# Estimates from a network trained on simulations for known or invented materials

Compound	Symmetry	Case	Method	Result
Au2SnAl8	C2/m	-	ML-r2SCAN	reflectance at 650 nm 72 %
Sn2NiTe3	Cm	-	ML-r2SCAN	shear-wave speed cs 1.6 km s⁻¹
AlCa3O4F	Pnma	-	ML-r2SCAN	predicted change in the smallest direct energy gap per unit volumetric strain -6.5 eV
SrCuPdF6	C2	-	ML-r²SCAN+U	predicted direct gap Eg^dir 2.1 eV
OCoSn	Pnma	-	ML-r2SCAN	C12 48 GPa
GaVRbSe2S2	Pmc2_1	-	ML-r2SCAN	separation between the lowest conduction band and the next one of the same spin 0.0 eV
BaCa3Si2	Pmc21	at 300 K	ML-r2SCAN	κL,c 1.4 W/(m K)
Co3Ga4P6O24	P-1	-	ML-r²SCAN+U	E(VB) − E(VB−1) in the spin channel of the valence-band maximum 0.05 eV
SnMgLi2S4	Pmn2_1	-	ML-r2SCAN	largest squared electromechanical coupling factor for thickness-shear vibration 5 %
Ni10AlMn2	Im-3m	-	ML-r2SCAN	shear-wave speed cs 3.5 km s⁻¹
Ir4TaGe	I4/mmm	-	ML-r2SCAN	Fermi-level spin polarization 10 %
Mg9Pd2Ba3	Immm	-	ML-r2SCAN	maximum plasma energy ħω_p 3.7 eV
Ca2Tb2Se5	P-3m1	-	ML-r²SCAN+rVV10	c-axis electron effective mass 1.1 m0
Al2CoSi	P2_1/m	-	ML-r2SCAN	Pugh ratio (K/G) 1.9
Mo2CrLiO8(011) slab	P2/c	from the bulk band edges	ML-r2SCAN	electron affinity (EA) 5.4 eV
N12H20Mn2O2	C2/m	-	ML-r²SCAN+rVV10 shifted to the HSE06 gap	Δn (long-wavelength limit) 0.17
C2H5ZnN3O5S	P-1	-	ML-r²SCAN+rVV10	C33 45 GPa
Ag9Fe12V3Ta4O10	C2/c	-	ML-r2SCAN	atomisation energy per atom 5.0 eV atom⁻¹
ScAsSe4	P-1	-	ML-r²SCAN+rVV10 and r²SCAN	frequency of the highest polar LO mode 334 cm^-1
magnesium hexafluoroarsenate	P1	-	ML-r²SCAN+rVV10 and r²SCAN	maximum harvesting FOM (e31,f)²/(ε_0ε_r) 0.4 GPa
RhNiTe4	P2/m	-	ML-r2SCAN	hydrostatic bulk modulus 48 GPa
interface of InxAl1−xAs (x = 0.9375) with AlAs1−xSbx (x = 0.6875), (110) orientation, at the in-plane lattice constant of Al0.75Ga0.25Sb	-	-	ML-HSE06 + spin-orbit coupling	predicted Eg(In0.9375Al0.0625As) 0.26 eV
Lu2VO8As(101) slab	I-4m2	from the bulk band edges	ML-r2SCAN	electron affinity (EA) 2.7 eV
Ir3NiHf2B4	P1	-	ML-r2SCAN	formation energy per atom including spin-orbit coupling -0.7 eV atom⁻¹